| formula | symmetry | method | estimated band gap [eV] |
|---|---|---|---|
| V2Ir5Ru2O21 | P1 | ML-r2SCAN+rVV10 | 0.00 |
| FrBaNbS4 | P2_1/m | ML-r2SCAN+rVV10 | 2.63 |
| Ba5Pt6O18 | Im-3 | ML-DFT-r2SCAN | 0.00 |
| Ca3Ta3Si4Ni3Ge6 | Cmmm | ML-DFT-r2SCAN | 0.00 |
| MgAg4Al2 | R-3m | ML-DFT-r2SCAN | 0.00 |
| KScZrTaN4 | Immm | ML-DFT-r2SCAN | 0.00 |
| barium zinc fluoride | I4_1/a | ML-DFT-r2SCAN | 6.05 |
| CaMg30MnO32 | P4/mmm | ML-r2SCAN+U | 3.67 |
| Mn2SnSb4PtS5 | P4/mmm | ML-DFT-r2SCAN | 0.00 |
| Cu6HfWS8 | F-43m | ML-r2SCAN+rVV10 | 1.61 |
| Pt4Si | I4_1/amd | ML-DFT-r2SCAN | 0.00 |
| Al3In4Ga5Ag7 | Pmm2 | ML-DFT-r2SCAN | 0.00 |